Estimates, from a fitted model

Using Mg₂Cr₂S₅? Its ML-estimated high-frequency relative permittivity is 5.3.
Pb₁.₈₃Mg₀.₃₈Nb₁.₆₂O₆.₃₉'s ML-estimated high-frequency dielectric constant is 5.0.